Properties predicted by machine learning for real and hypothetical materials (not calculations).

ML-r2SCAN run on ErMoB₄ (Pbam, #55) (remark: without LO-TO splitting) finished: maximum zone-center phonon frequency (no LO-TO splitting) = 879 1/cm
ML-r2SCAN run on C₆H₈Mn₃O₁₀P₂ (P2₁/c, #14) (remark: without LO-TO splitting) finished: maximum zone-center phonon frequency (no LO-TO splitting) = 3368 1/cm
ML-r2SCAN+rVV10 run on CuMn₂BTe₄ (I-42m, #121) (remark: without LO-TO splitting) finished: maximum zone-center phonon frequency (no LO-TO splitting) = 500 1/cm
ML-r2SCAN run on BeFe2C2 (Pmmn) (remark: without LO-TO splitting) finished: maximum zone-center phonon frequency (no LO-TO splitting) = 891 1/cm
ML-r2SCAN+U run on Sc₂Hf₂O₇ (Fd-3m, #227) (remark: without LO-TO splitting) finished: maximum zone-center phonon frequency (no LO-TO splitting) = 799 1/cm
ML-r2SCAN run on Fe₂Si₃ (C2/c, #15) (remark: without LO-TO splitting) finished: maximum zone-center phonon frequency (no LO-TO splitting) = 524 1/cm
ML-r2SCAN run on Al₂SiS (I-42d, #122) (remark: without LO-TO splitting) finished: maximum zone-center phonon frequency (no LO-TO splitting) = 470 1/cm
ML-r2SCAN run on Dy₃CuSiS₇ (P6₃, #173) (remark: without LO-TO splitting) finished: maximum zone-center phonon frequency (no LO-TO splitting) = 557 1/cm
ML-r2SCAN+U run on RbV(SO₄)₂ (R-3, #148) (remark: without LO-TO splitting) finished: maximum zone-center phonon frequency (no LO-TO splitting) = 1249 1/cm
ML-r2SCAN+rVV10 run on Ag₂CdSnBr₆ (P1, #1) (remark: without LO-TO splitting) finished: maximum zone-center phonon frequency (no LO-TO splitting) = 185 1/cm
ML-r2SCAN run on CsPS₂As₂H₄ (P4₃2₁2, #96) (remark: without LO-TO splitting) finished: maximum zone-center phonon frequency (no LO-TO splitting) = 2265 1/cm
ML-HSE06 run on MgN₃H (P1, #1) (remark: without LO-TO splitting) finished: maximum zone-center phonon frequency (no LO-TO splitting) = 3775 1/cm
ML-r2SCAN+rVV10 run on Lu₂HgSiO₆ (P2₁/c, #14) (remark: without LO-TO splitting) finished: maximum zone-center phonon frequency (no LO-TO splitting) = 811 1/cm
ML-r2SCAN run on BPH₂ (P3m1, #156) (remark: without LO-TO splitting) finished: maximum zone-center phonon frequency (no LO-TO splitting) = 2773 1/cm
ML-r2SCAN run on Ca₂Yb₂GaH₆Pd₂ (I-4m2, #119) (remark: without LO-TO splitting) finished: maximum zone-center phonon frequency (no LO-TO splitting) = 1509 1/cm
ML-r2SCAN+rVV10 run on Mg4ZnO5 (R3m) (remark: without LO-TO splitting) finished: maximum zone-center phonon frequency (no LO-TO splitting) = 644 1/cm
ML-r2SCAN run on skutterudite FeAs₃ (remark: without LO-TO splitting) finished: maximum zone-center phonon frequency (no LO-TO splitting) = 302 1/cm
ML-r2SCANh run on Be3Zn3MoN6 (P21) (remark: without LO-TO splitting) finished: maximum zone-center phonon frequency (no LO-TO splitting) = 919 1/cm
ML-r2SCAN+rVV10 run on BaCaMgSb₂ (R3m, #160) (remark: without LO-TO splitting) finished: maximum zone-center phonon frequency (no LO-TO splitting) = 248 1/cm
ML-r2SCAN+rVV10 run on C₁₃H₁₉NO (Cc, #9) (remark: without LO-TO splitting) finished: maximum zone-center phonon frequency (no LO-TO splitting) = 3259 1/cm
ML-r2SCAN run on LaPtSbO₆ (P312, #149) (remark: without LO-TO splitting) finished: maximum zone-center phonon frequency (no LO-TO splitting) = 677 1/cm
ML-r2SCAN+rVV10 run on ordered LiGa₀.₅Al₀.₅Se₂ (I-4, #82) (remark: without LO-TO splitting) finished: maximum zone-center phonon frequency (no LO-TO splitting) = 395 1/cm
ML-r2SCAN run on Cs2ZnRu(CN)6 (Fm-3m) (remark: without LO-TO splitting) finished: maximum zone-center phonon frequency (no LO-TO splitting) = 2224 1/cm
ML-r2SCAN+rVV10 run on ordered Cs₀.₅Rb₀.₅Ga₃Te₂Se₂ (Cmmm, #65) (remark: without LO-TO splitting) finished: maximum zone-center phonon frequency (no LO-TO splitting) = 290 1/cm
ML-r2SCAN run on KFePd3O8 (Cm) (remark: without LO-TO splitting) finished: maximum zone-center phonon frequency (no LO-TO splitting) = 636 1/cm
ML-r2SCAN run on Ba₂SiO₄ (P6₃, #173) (remark: without LO-TO splitting) finished: maximum zone-center phonon frequency (no LO-TO splitting) = 946 1/cm
ML-r2SCAN+U run on Mn₁₁Cr₈Se₇O₂₁F₁₀ (P-1, #2) (remark: without LO-TO splitting) finished: maximum zone-center phonon frequency (no LO-TO splitting) = 680 1/cm
ML-r2SCAN+U run on ordered Ba₂Sr₀.₇₅Ca₀.₂₅WO₆ (P-1, #2) (remark: without LO-TO splitting) finished: maximum zone-center phonon frequency (no LO-TO splitting) = 829 1/cm
ML-r2SCAN+U run on Na₃La₂GdTi₆O₁₈ (I4mm, #107) (remark: without LO-TO splitting) finished: maximum zone-center phonon frequency (no LO-TO splitting) = 863 1/cm
ML-r2SCAN run on LaTi3Mo8 (Fd-3m) (remark: without LO-TO splitting) finished: maximum zone-center phonon frequency (no LO-TO splitting) = 322 1/cm
ML-r2SCAN+rVV10 run on Ga3SbS2 (Pmn21) (remark: without LO-TO splitting) finished: maximum zone-center phonon frequency (no LO-TO splitting) = 333 1/cm
ML-r2SCAN run on Sc₂BC₂F (Pnma, #62) (remark: without LO-TO splitting) finished: maximum zone-center phonon frequency (no LO-TO splitting) = 1422 1/cm